Estimates for ideal, clean interfaces

formula & method & remark & work of separation W_sep [J/m²] \\
\hline
ZrH2(101) (I4/mmm)/Ta3N5(001) (Cmcm) & estimated r2SCAN+rVV10 & this method failed a lab check: work of separation & 1.8 \\
Ti(0001) (P63/mmc)/Ba2ZnO3(010) (C2/c) & estimated r2SCAN+rVV10 & this method failed a lab check: work of separation & 1.3 \\
BaZnF4(110) (Cmc21)/C(111) (Fd-3m) & estimated r2SCAN+rVV10 & - & 1.2 \\
V5Si3(110) (I4/mcm)/GdVO4(100) (I41/amd) & estimated r2SCAN+rVV10 & this method failed a lab check: work of separation & 2.2 \\
TaC(100) (Fm-3m)/Lu2Ti2O7(100) (Fd-3m) & estimated r2SCAN+rVV10 & this method failed a lab check: work of separation & 1.2 \\
Cmc21 MoP2(010) on P63/mmc YSF(0001) & estimated r2SCAN+rVV10 & this method failed a lab check: work of separation & 0.4 \\
P-62m SrP(10-10) on P63/mmc BaAgP(11-20) & estimated r2SCAN+rVV10 & - & 1.3 \\
Na(110) (Im-3m)/YNi2(100) (Fd-3m) & estimated r2SCAN+rVV10 & - & 1.2 \\
RuGa2(001) (Fddd)/GaAs(110) (F-43m) & estimated r2SCAN+rVV10 & - & 1.4 \\
Fm-3m Cs2TeBr6(111) on P63/m Si3N4(0001) & estimated r2SCAN+rVV10 & - & 0.6 \\
Fd-3m La2Zr2O7(110) on Pm-3m KMgH3(110) & estimated r2SCAN+rVV10 & - & 0.6 \\
NbPd3(001) (I4/mmm)/PdGe(101) (Pnma) & estimated r2SCAN+rVV10 & - & 3.4 \\
Fe4N(100) (Pm-3m)/Mo2N(001) (I41/amd) & estimated r2SCAN+rVV10 & - & 4.2 \\
Ir(111) on N-ended MoN(11−20) (δ-MoN structure) & estimated r2SCAN+rVV10 & this method has passed no lab check, and failed one on pairs that react & 2.6 \\
TmNiSb(110) (F-43m)/B6P(10-11) (R-3m) & estimated r2SCAN+rVV10 & - & 2.8 \\
FeSn(20-21) (P6/mmm)/SrAs(10-10) (P-62m) & estimated r2SCAN+rVV10 & this method failed a lab check: work of separation & 1.4 \\
Cu2SnTe3(010) (Imm2)/Sb2Te(0001) (P-3m1) & estimated r2SCAN+rVV10 & - & 0.3 \\
PrCd(111) (Pm-3m)/YH2(111) (Fm-3m) & estimated r2SCAN+rVV10 & - & 1.2 \\
TaO2(100) (P42/mnm)/PtGe(101) (Pnma) & estimated r2SCAN+rVV10 & - & 0.7 \\
SrTiO3(100) (Pm-3m)/Gd3BiO3(100) (C2/m) & estimated r2SCAN+rVV10 & - & 1.9 \\
Pt(100) (Fm-3m)/In(110) (I4/mmm) & estimated r2SCAN+rVV10 & - & 3.8 \\
YAg(100) (Pm-3m)/Ta5N6(0001) (P63/mcm) & estimated r2SCAN+rVV10 & - & 3 \\
Ti5Se4(110) (I4/m)/NiSi(001) (Pnma) & estimated r2SCAN+rVV10 & - & 1.5 \\
R-3c Zr3O(0001) on Pm-3m BaNbO3(111) & estimated r2SCAN+rVV10 & - & 2.7 \\